Predictions of a model fitted to DFT.

crystal	theory	remark	valence offset (film less substrate) [eV]
Pnma yttrium scandate (001)/Fm-3m tin telluride (100), fit 3	ML-r2SCAN+rVV10 with HSE06 band edges	-	-3.33
Pna21 zinc germanium nitride (100)/R-3m RbDyO2(0001)	ML-r2SCAN+rVV10 with HSE06 band edges	4f levels left out	-1.76
P4/ncc tristrontium silicate (101)/C2/m zinc metavanadate (10-1)	ML-r2SCAN+rVV10 with HSE06 band edges	-	0.95
P-3m1 CaI2(0001) on Fm-3m CaS(100)	ML-r2SCAN+rVV10 with HSE06 band edges	-	-1.56
Cmcm strontium pyrotantalate (010)/Fd-3m carbon(100)	ML-r2SCAN+rVV10 with HSE06 band edges	-	-2.39
Immm RbO(011) on Fm-3m MgS(100)	ML-r2SCAN+rVV10 with HSE06 band edges	-	2.78
Ia-3 Sc2O3(100) on I41/amd CaCrO4(100)	ML-r2SCAN+rVV10 with HSE06 band edges	-	0.92
Pm-3m barium stannate (100)/I41/a barium molybdate (001)	ML-r2SCAN+rVV10 with HSE06 band edges	-	1.59
R-3m strontium nitride bromide (0001)/R-3m boron(01-12)	ML-r2SCAN+rVV10 with HSE06 band edges	-	-0.94
Amm2 barium titanate (010)/R-3c lanthanum aluminate (01-12)	ML-r2SCAN+rVV10 with HSE06 band edges	-	-0.88
Fm-3m SrCl2(111) on Pnma ScAlO3(110)	ML-r2SCAN+rVV10 with HSE06 band edges	-	-0.05
Fm-3m magnesium oxide (100)/Pnnm iron diselenide (010)	ML-r2SCAN+rVV10 with HSE06 band edges	-	-0.91
P-3m1 ThCu2P2(0001)/Pnna tin tungstate (010)	ML-r2SCAN+rVV10 with HSE06 band edges	-	1.12
Pmc21 ScAlN2(100) [wurtzite (11-20)]/I-42d silver indium sulfide (101)	ML-r2SCAN+rVV10 with HSE06 band edges	-	-0.34
Cmc21 barium magnesium fluoride (010)/P-4m2 AlInAs2(112) [zincblende (110)]	ML-r2SCAN+rVV10 with HSE06 band edges	-	-6.11
P-3m1 calcium magnesium nitride (10-11)/P21 ditellurium pentoxide (001)	ML-r2SCAN+rVV10 with HSE06 band edges	-	2.28
R-3 scandium chloride (0001)/P63/mmc boron nitride (0001)	ML-r2SCAN+rVV10 with HSE06 band edges	-	-2.22
P63/mmc manganese telluride (0001)/Fm-3m magnesium sulfide (100), fit 2	ML-r2SCAN+rVV10 with HSE06 band edges	-	0.09
P63mc cadmium selenide (10-10)/P4/nmm bismuth oxyfluoride (001)	ML-r2SCAN+rVV10 with HSE06 band edges	-	2.06
Pa-3 magnesium ditelluride (110)/Cc copper germanium selenide (010)	ML-r2SCAN+rVV10 with HSE06 band edges	-	-0.37
P4/nmm BiOBr(001) on F-43m SiGe(110)	ML-r2SCAN+rVV10 with HSE06 band edges	-	-2.82
F-43m SiGe(110)/Fm-3m strontium sulfide (100)	ML-r2SCAN+rVV10 with HSE06 band edges	-	2.01
Pm-3m strontium titanate (110)/P212121 Ag2SiS3(001)	ML-r2SCAN+rVV10 with HSE06 band edges	-	-1.50
R-3m TlErS2(0001)/P42/mnm titanium dioxide (100)	ML-r2SCAN+rVV10 with HSE06 band edges	4f levels left out	3.24
Pnma sodium magnesium fluoride (010)/R-3c gallium fluoride (10-14)	ML-r2SCAN+rVV10 with HSE06 band edges	-	1.26
P-3m1 hafnium disulfide (0001)/F-43m ScAuSn(110)	ML-r2SCAN+rVV10 with HSE06 band edges	-	-1.55
C2/m arsenic telluride (201)/P42/nmc hafnium oxide (001), fit 2	ML-r2SCAN+rVV10 with HSE06 band edges	-	3.71
F-43m indium antimonide (100)/P-3m1 Ba5Ta4O15(0001)	ML-r2SCAN+rVV10 with HSE06 band edges	-	3.54
Fm-3m potassium chloride (110)/Cmce potassium peroxide (110)	ML-r2SCAN+rVV10 with HSE06 band edges	-	-2.90
P4/nmm lanthanum copper oxyselenide (102)/Fm-3m magnesium oxide (100)	ML-r2SCAN+rVV10 with HSE06 band edges	-	2.39
R3c BiFeO3(11-20) on F-43m InAs(110), fit 2	ML-r2SCAN+rVV10 with HSE06 band edges	-	-1.85
Pn-3m SiC2N4(110) on F-43m AlAs(100)	ML-r2SCAN+rVV10 with HSE06 band edges	-	-1.68